Estimated by a model fitted to DFT

ML-HSE06 run on monoclinic O2Zr, substitutional C on the O site paired with an interstitial vanadium atom finished: binding energy (positive if they attract) (Fermi level at the host's own trapped hole's level) = -3.56 eV
surrogate HSE06 run on bulk 2H-WSe2, K on W's site next to Re on W's site finished: pair binding energy (K_W(-1) + Re_W(+1) → K_W–Re_W(0)) = 0.84 eV
surrogate HSE06 run on InGaZnO4 [P2/m], nearest-neighbor pair of Mg replacing a Zn atom and substitutional B on the Ga sublattice, an ordered alloy finished: equilibrium binding energy at mid-gap = 0.09 eV
ML-estimated HSE06 run on theta-Al2O3 [C2/m], one Nb atom in place of a host Al atom immediately neighbouring one Si atom in place of a host Al atom (remark: shallow levels aren't counted) finished: transition level below conduction band (+1/0) = 0.97 eV
ML-estimated HSE06 run on α-quartz GeO2 [P3121], Zn in place of one Ge atom next to Zn substituting for Ge (remark: shallow levels aren't counted) finished: transition level below conduction band (+1/0) = 4.96 eV
surrogate r2SCAN run on LaAlO3 [R-3c], Mn migration by the interstitial mechanism, rhombohedral, charge +1 finished: long-range migration barrier = 1.22 eV
ML-predicted HSE06 run on 4H-SiC, arsenic atom occupying a silicon site beside aluminum in place of one carbon atom finished: stabilization energy of the pair in Al_C(-1) + As_Si(+1) → Al_C–As_Si(0) = 1.18 eV
ML-predicted r2SCAN run on bulk 2H-WS2, Si_i in the +4 charge state finished: activation energy for migration = 1.5 eV
ML-predicted r2SCAN run on zinc-blende AlAs, Si_Al + V_Al complex carrying total charge -2 finished: migration barrier = 2.34 eV
ML-predicted HSE06 run on β-Ga2O3, first-neighbour pair formed by a single Mn atom replacing Ga and substitutional C on the O site (remark: shallow levels aren't counted) finished: energy of the +5/+4 transition above the valence band top = 0.62 eV
estimated HSE06 run on rutile (TiO2), P_Ti-F_i complex (remark: shallow levels aren't counted) finished: ε(+2/+1) − E_V = 0.43 eV
estimated hybrid DFT (HSE06) run on h-boron nitride [#194], niobium substitutional on boron complexed with vanadium in an interstitial position finished: binding energy of the complex for Nb_{B}⁺ + vanadiumᵢ²⁺ ⇌ (Nb_{B}-vanadiumᵢ)³⁺ (energy cost of separating the pair) = -0.43 eV
surrogate HSE06 run on cubic In2O3, B replacing an In atom paired with interstitial H finished: binding energy (positive if they attract) (B_In(0) + H_i(+1) → B_In–H_i(+1)) = 0.89 eV
estimated HSE06 run on ZrSiO4 [I41/amd], diffusing Br interstitials with charge +1, zircon-type finished: hopping barrier for long-range diffusion = 0.32 eV
surrogate HSE06 run on zinc-blende GaAs [F-43m], Te replacing an As atom next to a C atom at an interstitial site finished: binding energy in the neutral charge state = 0.86 eV
ML-estimated r2SCAN run on ZnS, 0 state of Te_S bound to a nearest-neighbour S vacancy, zinc-blende finished: kinetic barrier to long-range diffusion = 2.8 eV